At the ML-DFT (r2SCAN) level, the (111) surface plane of NaCs2ScF6 (space group No. 225) shows a surface energy of 0.40 J m⁻².
According to ML-DFT (r2SCAN), the (010) surface plane of Rh8Zn5Ga4 (space group No. 65) has an OH adsorption energy (r2SCAN) of -0.01 eV.
According to ML-r2SCAN+rVV10, a rhombohedral KBiS2(10-14)/tetragonal HfO2(100) junction, coincidence cell 4 (remark: this method failed a lab check) has an ideal work of separation of 0.97 J m⁻².
According to ML-r2SCAN+rVV10 with HSE06 band edges, P21/m HfS3(001) on P63/mmc YCuO2(11-20) has a ΔEv (film relative to the substrate) of -1.03 eV.
According to ML-r2SCAN+rVV10, non-crystalline 94.2Al2O3-5.8ZrO2 (mol%) (remark: a learned potential made the glass) has a formation energy of -3.24 eV per atom.
At the ML-DFT (r2SCAN) level, tin dissolved at low concentration in Ag (space group No. 225) shows a solution energy relative to the elemental solute of 0.04 eV.
At the ML-r2SCAN+rVV10 level, GaAsO3 (space group No. 14) shows a shear modulus G of 29.0 GPa.
According to ML-DFT (r2SCAN), La2Pt3Al4Si (space group No. 115) has a K0 of 119 GPa.